At the ML-r2SCAN meta-GGA level, amorphous Si66B29Zr5 oxide (remark: a learned potential made the glass) shows an ε(0) of 4.02.